Machine-learning estimates, not calculations

- NbGa<sub>3</sub> (101) [I4/mmm]/Nb<sub>3</sub>Pt (110) [Pm-3n] junction: estimated r²SCAN+rVV10 work of separation 4.23 J m⁻²
- Ti<sub>3</sub>B<sub>4</sub> (001) [Immm]/TaSe<sub>3</sub> (001) [P2<sub>1</sub>/m] junction: estimated r²SCAN+rVV10 work of separation 2.15 J m⁻²
- Al (100) [Fm-3m]/ZrB<sub>2</sub> (11-20) [P6/mmm] junction: estimated r²SCAN+rVV10 work of separation 3.21 J m⁻²
- Hf (0001)–trigonal boria-structured B<sub>2</sub>O<sub>3</sub> (01−11) interface: estimated r²SCAN+rVV10 (remark: this method failed a lab check: a work of adhesion's change between two substrates) work of separation 1.21 J m⁻²